Properties predicted by machine learning for materials that may not exist (not first-principles results):

When Sc2Co12Ge4N3 (P-3m1, trigonal) is calculated with ML-r²SCAN, the estimated energy gap is 0.00 eV.
We ran ML-r²SCAN on Ga5O4 (P3m1, trigonal) and found that its B0 is 85 GPa.
We ran ML-r2SCAN+rVV10 on a Zr5Te4(110)/ZnSe2(100) stack (remark: this method failed a lab check) and found that its W_sep is 1.06 J m⁻².
We ran ML-r²SCAN on a (101)-oriented SnS2 surface (Pnma, orthorhombic) and found that its ionization potential is 6.43 eV.
When a-Hf0.54Ti0.29Ta0.17O2.085 is calculated with ML-r²SCAN (remark: a learned potential made the glass), the DC dielectric constant is 21.4.
When a Nb(110)/C(0001) (graphite type) stack is calculated with ML-r2SCAN+rVV10 (remark: this method failed a lab check), the W_sep is 1.36 J m⁻².
When a Pd(001)/zircon-structured ZrSiO4(100) stack is calculated with ML-r2SCAN+rVV10 with HSE06 band edges, the Ec − EF at the interface is 2.55 eV.
When P63/mmc BN(0001) on Fm-3m NaF(100) is calculated with ML-r2SCAN+rVV10 with HSE06 band edges, the band offset VBM(BN) − VBM(NaF) is 1.94 eV.
When Ag(111)/monolayer GeSe is calculated with ML-r2SCAN+rVV10 with HSE06 band edges (remark: this method failed a lab check), the Ec − EF at the interface is 0.84 eV.
When a-W0.31Ga0.27Si0.23Zn0.19O1.985 is calculated with ML-r2SCAN+rVV10 (remark: a learned potential made the glass), the E is 51.5 GPa.
We ran ML-r2SCAN with hybrid band edges on a-Zr0.7Ti0.3O2 in contact with InAs (remark: a learned potential made the glass; this method failed a lab check) and found that its CBO (Zr0.7Ti0.3O2 relative to InAs) is 2.49 eV.
When LaScO3/Na0.5Ag0.5SbO3 on Na0.5Ag0.5SbO3(001) is calculated with an ML model of a dielectric-dependent hybrid+SOC (remark: this method failed a lab check), the band offset CBM(Na0.5Ag0.5SbO3) − CBM(LaScO3) is -4.04 eV.